# A fitted model's guesses for materials that may not exist

Crystal, Space group, System, Method, Remark, Result
"crystalline Ti₃YN₄ on a zirconia substrate, with 4.5 O/nm² at the interface", -, -, ML-DFT (r2SCAN), a learned potential made the glass; this method failed a lab check, eWF 4.33 eV
Ba2CaGa6Sb6O21, Pca21, (010) surface, ML-r²SCAN+rVV10, -, γ_surf 0.73 J/m^2
Au2Fe3Ag, P63/mmc, -, ML-DFT (r2SCAN), -, ħω_p 5.37 eV
P2/c MgWO4(010) on F-43m CdSe(110), -, -, ML-r²SCAN+rVV10 with HSE06 band edges, -, barrier height for holes going from MgWO₄ to CdSe -1.98 eV
monoclinic Ga₃AlBe₂Te₈, #12, -, ML-HSEsol, without LO-TO splitting, highest Γ-point phonon frequency 504 cm-1
Ba15Ca6Se16O5, R3m, -, ML-r²SCAN+D4, -, G-modulus 23.8 GPa
"scandium chloride (0001) [R-3]/ThNiSn(110) [F-43m], coincidence cell 2", -, -, ML-r²SCAN+rVV10 with HSE06 band edges, -, barrier height for holes going from ScCl₃ to ThNiSn -4.23 eV
"non-crystalline ZrO₂–GeO₂–La₂O₃–Sc₂O₃ (46.3 mol% ZrO₂, 31.7 mol% GeO₂, 13.4 mol% La₂O₃, 8.5 mol% Sc₂O₃)", -, -, ML-r²SCAN+rVV10, a learned potential made the glass, energy of formation from the elements -3.22 eV per atom